Predictions of a model fitted to DFT

Within ML-r²SCAN, Mg2Ni4Ga3 (space group C2/m) is found to have an interband ε2 (0.75 eV) of 40.3. Tm3Rh3Ga8 (space group P4/mmm) was studied in ML-r²SCAN, where its interband ε2 (0.75 eV) equals 36.8. RuZrS2 (space group Amm2, orthorhombic) was studied in ML-r2SCAN+rVV10, where its interband ε2 (0.75 eV) equals 12.6. Ti4Rh7Si6 (space group Im-3m) was studied in ML-r²SCAN, where its interband ε2 (0.75 eV) equals 20.1.